Surrogate-model predictions

wurtzite GaN [P6₃mc, no. 186], O at an interstitial site adjacent to a Zn substitutional on Ga by ML-estimated HSE06 -> E_bind for Fermi energy at the conduction band edge (isolated defects minus complex) -0.94 eV
HfZrO4 [Pc], Ti on Hf's site next to interstitial Cr, an ordered alloy by ML-predicted HSE06 (remark: shallow levels aren't counted) -> transition level (4+/3+) above Ev 1.44 eV
m-HfO₂, N at an interstitial site adjacent to an O-site vacancy by surrogate HSE06 -> E_bind for neutral pair from neutral constituents (isolated defects minus complex) 3.41 eV
low quartz (SiO₂), N at an interstitial site adjacent to a Si-site vacancy by ML-predicted HSE06 -> E_bind for (V_Si-Nᵢ)′′ from V_Si′ + Nᵢ′ (isolated defects minus complex) 3.92 eV
rock-salt MgO, vanadium at an interstitial site adjacent to a Sn substitutional on Mg by ML-predicted HSE06 (remark: shallow levels aren't counted) -> double acceptor level (-/2-) above Ev 6.35 eV
θ-Al₂O₃ [C2/m, no. 12], C substitutional on Al adjacent to a Be substitutional on Al by ML-HSE06 (remark: shallow levels aren't counted) -> double donor level (2+/+) above Ev 0.13 eV
3C-SiC [F4̄3m, no. 216], N substitutional on Si adjacent to a Lu substitutional on Si by estimated HSE06 (remark: shallow levels aren't counted) -> donor level (+/0) below Ec 1.82 eV
C-type Y₂O₃, Fe at an interstitial site adjacent to a Sr substitutional on Y by ML-predicted HSE06 (remark: shallow levels aren't counted) -> donor level (+/0) above Ev 2.44 eV
wurtzite ZnO, Zn-site vacancy adjacent to a P substitutional on O by ML-HSE06 -> E_bind for (P_O-V_Zn)′′ from P_O× + V_Zn′′ (isolated defects minus complex) 1.27 eV
zinc-blende SiGe, N substitutional on Ge adjacent to a Mn substitutional on Si, an ordered alloy by ML-HSE06 (remark: shallow levels aren't counted) -> donor level (+/0) above Ev 0 eV
hexagonal TaN [P6̄m2, no. 187], V_N-mediated Ga_N diffusion, WC-type by estimated r2SCAN -> migration barrier 4.98 eV
rutile GeO2 [P42/mnm], Li on Ge's site next to a vacancy of Ge by ML-predicted HSE06 -> E_bind for (Li_Ge-V_Ge)′′ from Li_Ge′′ + V_Ge× (isolated defects minus complex) 1.39 eV
β-Si₃N₄, C substitutional on N adjacent to an As substitutional on N by ML-HSE06 -> E_bind for Fermi energy at mid-gap (isolated defects minus complex) 0.13 eV
monoclinic Ga₂O₃, Fe substitutional on Ga adjacent to an Al substitutional on Ga by surrogate HSE06 -> E_bind for (Al_Ga-Fe_Ga)• from Al_Ga× + Fe_Ga• (isolated defects minus complex) 0.03 eV
diamond cubic Si, Fe at an interstitial site adjacent to F at an interstitial site by ML-HSE06 -> E_bind for neutral pair from neutral constituents (isolated defects minus complex) 1.26 eV
wurtzite AlN, Al self-interstitial adjacent to a Be substitutional on Al by ML-HSE06 -> E_bind for (Be_Al-Alᵢ)× from Be_Al′ + Alᵢ• (isolated defects minus complex) 1.89 eV